Estimates, from a fitted model

# ML-estimated optical dielectric constant; ML-estimated mean atomic volume [Å³ per atom]; ML-estimated temperature of fusion [K]; ML-estimated thermal conductivity [W/(m K)]
MnHN₀.₀₂O₁.₉₈ 4.7 8.64 1169 3.65
Fe₀.₆₁Mg₀.₃₉Sb₂O₄ 4.5 15.02 1136 1.88
FeZrO₃ 4.7 11.39 1933 3.98
Y₀.₀₅₂In₀.₀₇₈Ga₀.₂₃B₀.₆₄N 4.4 9.87 1647 6.3
NbAgCO₅ 4.3 12.21 1125 1.34
V₀.₉₅Rh₀.₀₅O₁.₀₁ 7.7 9.67 2300 7.6
Al₃H₁₀Rb 3.3 11.74 669 5.0
Mg₀.₆₂Fe₀.₃₈O 3.7 9.74 2068 7.8
Mn₃Rb₇Cl₁₃ 2.6 30.3 827 1.08
S₀.₀₈O₁.₉₂ 2.5 14.70 205 1.83
ZnSm₂O₄ 4.0 14.69 2009 3.46
KFeMo₂S₈ 6.6 23.7 997 2.34
Cs₀.₅Rb₀.₅Cl 2.4 35.8 895 0.92
ordered Si₁.₅Ge₁.₅N₄ 4.4 11.16 1921 29.5
Na2SiO4 2.2 12.74 1123 2.32
FeI3 6.0 35.6 619 1.11
TlPrS₂ 7.0 27.5 1507 1.19
Ta₂CoMg₃O₉ 3.9 10.67 1994 3.07
Pb₁.₈₃Mg₀.₃₆Nb₁.₆₄O₆.₃₉ 5.7 13.85 1421 1.07
cubic GeNd₄Te₈ (F4̄3m, #216) 12 31.3 1501 0.71
ZnK₂Si₃Se₈ 4.8 27.3 939 0.85
AlRbS₂ 3.5 27.2 1269 1.66
Sn₂Ca₃CsI₅Cl₆ 3.8 36.0 801 0.433
Cu2Zn0.9Cd0.1SnS4 7.3 20.2 1265 3.68